Estimates, from a fitted model

For each compound: ML-estimated bandgap [electron volts]; ML-estimated bulk modulus [GPa]; ML-estimated formation enthalpy [eV/atom]; ML-estimated average volume per atom [Å³]; ML-estimated room-temperature thermal conductivity [W/(cm K)]
In0.03TePb0.97 = 0.34 40.4 -0.36 33.2 0.0182
CuAl0.85Ga0.15Br4 = 3.99 16.7 -1.11 29.1 0.0072
Na3Ta0.6P5.4N11 = 4.03 88 -0.76 12.29 0.066
Zn0.06Cd0.94Cu2GeS4 = 1.99 77 -0.52 19.87 0.0222
monoclinic Cs2Zn3S4 [P2/c, monoclinic] = 3.91 30.7 -1.21 25.9 0.0105
Ge0.48Pb0.52Se = 0.79 38.9 -0.41 26.2 0.0066
Li0.97H0.03NO3 = 4.42 34.4 -0.99 9.81 0.0245
hexagonal La3Zn0.75Cd0.25AlSe7 [P6_3, hexagonal] = 2.38 53 -1.79 25.9 0.0074
Cu0.13Li0.87GaO2 = 3.04 105 -2.21 10.48 0.060
Fe3Ag2Si2S8 = 1.91 58 -0.63 19.70 0.0126
monoclinic K3Bi2P0.6V2.4O12 [C2/c, monoclinic] = 2.64 39.8 -2.20 15.86 0.0130
Na2Cu3Ge3.98Si0.02O12 = 3.01 67 -1.68 12.37 0.0407
Ba0.04Ca1.96Si = 1.39 39.8 -0.55 28.3 0.0161
CuBiTe0.97Re0.03O = 0.36 72 -0.62 19.54 0.0087
Zn0.7Mg0.3WO4 = 3.89 156 -2.26 11.15 0.0276
NdYS2O = 2.70 94 -2.95 20.2 0.0176
Ni0.84Nb0.16O = 2.69 179 -1.53 9.98 0.056
K3Bi0.8Sb1.2Br9 = 2.34 14.6 -1.23 35.8 0.00308
SeI = 1.73 9.6 0.02 35.6 0.0096
GdMoN3 = 1.39 143 -0.98 12.84 0.065
NiB1.25Al0.75O4 = 4.22 193 -2.49 8.53 0.077
Na3Sb0.08Bi0.92O4 = 2.67 65 -1.59 13.04 0.0268
MgSiAg2S4 = 3.27 62 -0.81 21.3 0.0052
SnPtSe4 = 1.00 41.7 -0.41 23.2 0.0443